# A fitted model's guesses (not simulated directly)

Cr on Zn's site in CdZn2S3 [Cc] was studied in ML-r²SCAN with HSE06 band edges (remark: further charges may be stable), where its transition level above valence band (0/-1) equals 2.7 eV.
Within ML-r²SCAN, quasi-harmonic to first order, CaBaBi [Pnma] is found to have a mean linear thermal expansion at 300 K by r2SCAN of 18 10⁻⁶/K.
the tetragonal magnesium fluoride (100)/orthorhombic bismuth tantalate (100) heterojunction was studied in ML-r²SCAN+rVV10 with HSE06 band edges, where its valence offset (film less substrate) equals -3.0 eV.
Within ML-r²SCAN+rVV10, melt-quenched amorphous Ti0.6Sr0.32Si0.08O1.68 (remark: a learned potential made the glass) is found to have a Young's modulus of 84 GPa.
Within ML-r²SCAN, CaHfAs [P4/nmm] is found to have a shear modulus of 46 GPa.
Within ML-r²SCAN, Mg4YAu5 [P4/mmm] is found to have a plasma frequency of 6.9 eV.
Within ML-r²SCAN+rVV10, melt-quenched amorphous Ti0.78Te0.22O2 (remark: a learned potential made the glass) is found to have a formation energy of -2.8 eV/atom.
BaZr4Pb7O16 [P42/mbc] was studied in ML-r²SCAN, where its hole mass equals 1.5 m_e.
AgBi2TaO6 [P21/c] was studied in ML-r²SCAN, where its hole mass equals 2.6 m_e.
ordered Al0.5Ga0.5BS2 [R-3m] (at a temperature of 300 K) was studied in ML-r²SCAN, where its isotopically pure lattice thermal conductivity equals 13 W/(m K).
Arsenic-site selenium in ordered InAs0.75P0.25 [P-43m] was studied in ML-HSE06 (remark: further charges may be stable), where its transition level above valence band (+1/0) equals 0.7 eV.
PrTlBi2Sb6Te14 [P21/m] was studied in ML-r²SCAN+rVV10, where its shear modulus equals 16 GPa.
Within ML-HSE06, Fe(CO3)(SeO4) [P1] is found to have a predicted band gap of 2.8 eV.
Within ML-r²SCAN+rVV10, hexagonal boron nitride (0001) on cubic hafnium nitride (100) (remark: this method failed a lab check) is found to have a work of separation of 0.6 J/m².
an Y0.5Bi0.5InO3/SrZr0.5Hf0.5O3 heterostructure, (001) orientation, at the in-plane lattice constant of KNbO3 was studied in an ML model of a dielectric-dependent hybrid + spin-orbit coupling (remark: this method failed a lab check), where its electron barrier from the first layer into the second equals 0.6 eV.
Hafnium-site iron in ordered Hf0.75Zr0.25O2 [P1] was studied in ML-HSE06 (remark: further charges may be stable), where its transition level above valence band (+1/0) equals 0.6 eV.
Within ML-r²SCAN, NaDyMo2O8 [I-4] is found to have an electron effective mass of 2.2 electron masses.
AgRhIrO6 [P-42m] was studied in ML-PBEsol, where its formation energy equals -0.6 eV per atom.
Within ML-r²SCAN, Tm3InGa2Co6S18 [R-3] is found to have an electron effective mass of 1.4 electron masses.
SrTi2O5 [Cmmm] was studied in ML-r²SCAN (remark: without LO-TO splitting), where its highest zone-center phonon equals 842 cm⁻¹.
Rb2CuHgF6 [I4/mmm] was studied in ML-r²SCAN, where its predicted band gap equals 1.0 eV.
Tl2MgMnO6 [R3] was studied in ML-r²SCAN, where its hole mass equals 4 m_e.
The (211) surface plane of CsK2TcO4 [I-42m] was studied in ML-BEEF-vdW, on RPBE's structures, where its adsorption energy of H by BEEF-vdW equals -0.3 eV.
The (10-1) surface plane of Cs2KIr(CN)6 [P21/c] (from the bulk band edges) was studied in ML-r²SCAN, where its ionization energy equals 7.7 eV.